Estimates from a network trained on simulations (not first-principles results):

When tetragonal Ba2 Mn1 S4 (I4/mmm) is calculated with ML-r2SCAN+rVV10, the spontaneous magnetization is 0.14 T. We ran ML-r2SCAN with HSE06 band edges on Si on N's site in Sr2O(CN2) (R-3m) (in the growth that favours it most) (remark: further charges may be stable) and found that its E_f(q = +2, E_F = E_VBM) is 1.1 eV. When trigonal Ag2 Cd3 P4 Zn2 (P-3m1) is calculated with ML-DFT-r2SCAN, the reflectance at a wavelength of 650 nm is 42 %. When tetragonal Co5 Ga4 Mg1 (P4/mmm) is calculated with ML-DFT-r2SCAN, the spontaneous magnetization is 0.00 T. When Y2Sc4Cd2HgSe12 (P21212) is calculated with ML-DFT-r2SCAN, the polaron effective mass m_p* (holes) is 1.0 mₑ. When Ba2Sr3Lu5Ir5 (Cmcm) is calculated with ML-DFT-r2SCAN, the θ_CW is 24 K. When Y2B3 (I-43d) is calculated with ML-DFT-r2SCAN, the θ_D is 542 K. When InCo4Pt2Rh4 (P4/mmm) is calculated with ML-DFT-r2SCAN, the Poisson's ratio (μ) is 0.32.